{"formula": "MoN(11-20) on an AlP(111)A substrate", "xc": "ML-r2SCAN+rVV10", "remark": "this method failed a lab check", "work of separation [J m⁻²]": 2.5}